CuHfMgSn [P4mm] by ML-r²SCAN → lowest principal unscreened plasma frequency 3.96 eV
Nb4Ta5W [P4/mmm] by ML-r²SCAN → lowest principal unscreened plasma frequency 6.74 eV
Ga3Mn4PdY2 [P-4m2] by ML-r²SCAN → lowest principal unscreened plasma frequency 1.83 eV
LaPdZr2 [Pmc2_1] by ML-r²SCAN → lowest principal unscreened plasma frequency 1.88 eV
As4Ca2In [Pmn2_1] by ML-r²SCAN+rVV10 → lowest principal unscreened plasma frequency 0.81 eV
Au4Ga2Sr3 [C2/m] by ML-r²SCAN → lowest principal unscreened plasma frequency 2.70 eV
Re4Si2Sn2YZr [P4/mmm] by ML-r²SCAN → lowest principal unscreened plasma frequency 2.46 eV
BaCoGd3HfP2Pt9 [P4/nmm] by ML-r²SCAN → lowest principal unscreened plasma frequency 1.47 eV
ScCoAs2 [Cmcm] by ML-r²SCAN → lowest principal unscreened plasma frequency 2.66 eV
As3Ba2InRh4 [P-4m2] by ML-r²SCAN → lowest principal unscreened plasma frequency 2.50 eV
LaPt3Sc2 [P4/mmm] by ML-r²SCAN → lowest principal unscreened plasma frequency 4.07 eV
Al3Au6Ca [P1] by ML-r²SCAN → lowest principal unscreened plasma frequency 3.84 eV